Learned estimates of DFT results for materials that may not exist (not simulated directly)

| Formula | Space group | Functional | Direct absorption at 589 nm [per μm] |
|---|---|---|---|
| monoclinic neodymium hydroxychloride | P21/m | ML-r2SCAN+rVV10 shifted to the HSE06 gap | 0 |
| cubic HfCa6O8 | Fm-3m | ML-r2SCAN shifted to the HSE06 gap | 0 |